These calculated values have been blurred a little, so none is exact.

For the Be_Ga-Sn_Ga complex in monoclinic gallium sesquioxide, the E_bind (neutral pair from neutral constituents, energy released on pairing) expected from approximate HSE06 is 3.55 eV.
The value we adopt for the approximate r²SCAN energy barrier for migration within the (0 0 1) plane of migration of the B interstitial in gallium mononitride (3+ charge state) is 0.7 eV.
The short answer is that the approximate HSE06 site energy w.r.t. the main interface site (substituting for Ga, 1st In0.5Ga0.5P atomic layer) for Sc in place of Ga or In at the interface of In0.5Ga0.5P on GaAs(001) (1.56×10¹⁴ per cm²) is about 0.0 eV.
We consider the Si_Hf-V_Hf complex in hafnon (hafnium(IV) silicate), for which the approximate HSE06 metastable transition level ε(3−/2−) measured from the VBM is 2.31 eV.
For VP/CdS(0001) (remark: this method failed its lab check), approximate r2SCAN with HSE06 band edges gives the electron barrier height as 0.77 eV.
Evaluating the metastable transition level ε(2−/1−) measured from the VBM for Ti on Hf's site next to interstitial H in HfZrO4 (Pc, an ordered alloy) with approximate HSE06 gives about 3.5 eV.
What does approximate HSE06+SOC give for the electron barrier height shift of Al for Si in plane 3 (site 1, with 1 Ge and 3 Si as neighbours) at a contact of amorphous Ti0.50(Si,Ge)0.50 on Si0.5Ge0.5, wide sample 3? 0.23 eV.
The approximate r²SCAN functional places the segregation free energy at grain boundaries (ΔF_seg) for Li in the W matrix (T = 700 K) at -0.79 eV.
The approximate HSE06 number for the transition level ε(0/1+) measured down from the CBM of the F_O-Ga_Sn complex in rutile tin(IV) oxide (P4_2/mnm) is 2.8 eV.
At the approximate r²SCAN level, the transition level ε(2+/4+) measured from the VBM for the Ca_Hf-S_O complex in monoclinic hafnium(IV) oxide (remark: Ca_Hf–S_O(+4) may not be converged) is 1.13 eV.
Based on approximate r2SCAN (VASP, relaxed), the energy change on segregation from the bulk for As for Si in plane 2 (site 1, with 4 Si as neighbours) at a contact of amorphous Ti0.50Si0.50 on Si, sample 1 is estimated at about -0.5 eV.
The entry for crystalline Ta3WN4 on amorphous Al2O3 with 7 O/nm² between them (remark: a learned potential made the glass) records the approximate r²SCAN W_sep (unrelaxed) as 3.25 J m⁻².
Result for Ca on Y's site next to F on O's site in cubic Y2O3 (Ia-3), approximate HSE06 level, E_bind (Ca_Y^1- + F_O^1- ⇌ (Ca_Y-F_O)^2-, energy released on pairing): about -0.52 eV.
Q: What is the approximate PBE0 transition level ε(2−/1−) measured from the VBM for the V_O-H_i complex in monoclinic zirconium(IV) oxide (P2_1/c)? A: about 5.86 eV.
Approximate r2SCAN+rVV10 with HSE06 band edges | the 2D heterostructure SrFI/SnS | band offset CBM(top layer) − CBM(bottom layer) | about 1.42 eV
The predicted transition level ε(2−/1−) measured from the VBM for the Hf_Zr-V_O complex in monoclinic zirconium(IV) oxide (remark: at or just beyond a band edge in HSE06), using approximate PBE0, is 5.39 eV.
For In2Se3-tet on HfS2, the band offset CBM(top layer) − CBM(bottom layer) expected from approximate r2SCAN+rVV10 with HSE06 band edges is 1.2 eV.
The short answer is that the approximate r²SCAN energy of the lowest-lying structure found with net charge -3 and pair distance 3.74 Å, referenced to the closest pair for the P_N-V_Ga complex in gallium mononitride (remark: P_N–v_Ga can rearrange into a lower defect) is about 1.04 eV.
